Task: estimate the ML-DFT (r2SCAN) result for a dilute Hf solute in V (space group P63/mmc).
Answer: solution energy E_sol (elemental solute reference) 0.68 eV

Task: estimate the ML-DFT (r2SCAN) result for InGaAs2(001) covered by ReO3.
Answer: interface energy E_int -0.52 J/m^2

Q: What does ML-DFT (r2SCAN) give for a triclinic Mn3Cu16Pt6Rh9N12(121) slab (space group P1)?
A: The surface energy is 1.44 J/m^2.

Q: What does ML-HSE06 + spin-orbit coupling give for Si1−xGex (x = 0.96875)/InAs1−xPx (x = 0.625) on a (001) GaAs substrate (remark: this method failed a lab check)?
A: The band offset VBM(Si0.03125Ge0.96875) − VBM(InAs0.375P0.625) is 0.53 eV.

Q: What does an ML model of the study of a defect (r²SCAN, against HSE06's band edges) give for Ni_i in monoclinic lutetium hafnate (space group C2/m) (remark: further charges may be stable)?
A: The defect formation energy for a midgap Fermi level, minimized over the allowed atomic chemical potentials is 1.63 eV.

Task: estimate the ML-DFT (r2SCAN) result for AlGaAs2(001) covered by ZrRu2.
Answer: interface energy E_int 0.44 J/m^2

Task: estimate the ML-DFT (r2SCAN) result for V_O^0 in rhombohedral BaCrO3 (space group R-3m) (O-rich growth conditions).
Answer: defect formation enthalpy ΔHf 2.79 eV

Task: estimate the ML-RPBE result for a tetragonal Cr3Ta2(201) slab (space group P4/mbm).
Answer: E_ads of NH2 (RPBE) -1.19 eV

Task: estimate the ML model of a learned potential result for Te51Ge21Ga14Si14 glass.
Answer: volumetric mass density 4.86 g/cc

Q: What does ML-r²SCAN+rVV10 give for the 1L-Bi2Se3/Pb(110) interface?
A: The unrelaxed work of adhesion is 0.47 J/m^2.

Q: What does ML-r²SCAN+rVV10 with HSE06 band edges give for the orthorhombic ZnCl2(010)/cubic Na2Te(111) interface?
A: The band offset VBM(ZnCl2) − VBM(Na2Te) is -2.66 eV.

Task: estimate the ML-hybrid DFT (HSE06) result for monoclinic BaEr2Te4 (space group P2/m) (remark: 4f levels left out).
Answer: estimated band gap 1.33 eV

Q: What does ML-r²SCAN+rVV10 with HSE06 band edges give for F-43m BP(100) on C2/m Ba3V2O8(11-2)?
A: The band offset VBM(BP) − VBM(Ba3V2O8) is 3.52 eV.

Task: estimate the ML-r²SCAN+U result for ZnMnFe4O8 (space group F-43m) (remark: without LO-TO splitting).
Answer: top zone-centre optical mode 654 cm-1

Task: estimate the ML-DFT (r2SCAN) result for a cubic Bi2Cd2O7(100) slab (space group Fd-3m).
Answer: surface energy 1.14 J/m^2

Q: What does ML-HSE06 + spin-orbit coupling give for In0.125Al0.125Ga0.75As0.625P0.375/In0.3125Al0.6875As0.25P0.75 on a (001) GaAs substrate (remark: this method failed a lab check)?
A: The band offset VBM(In0.125Al0.125Ga0.75As0.625P0.375) − VBM(In0.3125Al0.6875As0.25P0.75) is 0.48 eV.

Task: estimate the ML-r²SCAN+rVV10 result for V_Ag^0 in tetragonal Ag2AlGaO4 (space group I-4) (Ag-rich growth conditions).
Answer: defect formation enthalpy ΔHf 1.03 eV

Q: What does ML-DFT (r2SCAN) give for RaNi3Se4 (space group P21/c)?
A: The estimated band gap is 0.22 eV.

Q: What does ML-r²SCAN+rVV10 with HSE06 band edges give for the 1L-GaTe/NiSi2(110) interface (remark: this method failed a lab check)?
A: The Ec − EF at the interface is 0.86 eV.

Q: What does ML-r²SCAN+rVV10 with HSE06 band edges give for monolayer PtSe2 on Rh(111) (remark: this method failed a lab check)?
A: The Ec − EF at the interface is 1.17 eV.

Task: estimate the ML-r²SCAN+rVV10 result for the (010) surface of BaYTlTe3 (space group Cmcm).
Answer: ionisation energy 4.17 eV

Task: estimate the ML-r²SCAN+rVV10 result for HfO2-Y2O3-Al2O3-ZrO2 glass (molar ratio 55:18.1:16.1:10.7) (remark: a learned potential made the glass).
Answer: Young's modulus of elasticity 138 GPa

Q: What does ML-r²SCAN+U give for a rhombohedral LiVF6(0001) slab (space group R-3) (from the bulk band edges)?
A: The ionisation energy is 10.87 eV.

Q: What does ML-r²SCAN+D3 give for Ge38S38Si18Se6 glass (remark: a learned potential made the glass)?
A: The energy of formation per atom is -0.22 eV per atom.

Q: What does ML-r²SCAN+rVV10 give for cubic Cs2PoBr2F4 (space group P23)?
A: The estimated band gap is 4.18 eV.

Q: What does ML-DFT (r2SCAN) give for orthorhombic AgIn5O8 (space group Pmma)?
A: The ΔEf is -1.59 eV per atom.

Task: estimate the ML-r²SCAN+rVV10 result for CuZn(110) on Li3PO4(010) (lithiophosphate structure) (remark: this method failed a lab check).
Answer: ideal work of separation 0.48 J/m^2

Q: What does ML-hybrid DFT (HSE06) give for orthorhombic Sn4As2Se (space group Pmma)?
A: The estimated band gap is 0.00 eV.

Q: What does ML-r²SCAN+rVV10 give for Fm-3m CaF2(111) on P-4m2 InGaAs2(100) [zincblende (110)] (remark: this method failed a lab check)?
A: The ideal work of separation is 0.43 J/m^2.

Task: estimate the ML-DFT (r2SCAN) result for a dilute Y solute in In (space group Im-3m).
Answer: solution energy E_sol (elemental solute reference) -1.49 eV

Task: estimate the ML-DFT (r2SCAN) result for the (01-12) surface of CsLaS2 (space group R-3m).
Answer: ionisation energy 4.53 eV

Task: estimate the ML-DFT (r2SCAN) result for Os in the Pd matrix (T = 800 K).
Answer: Gibbs energy of GB segregation -0.18 eV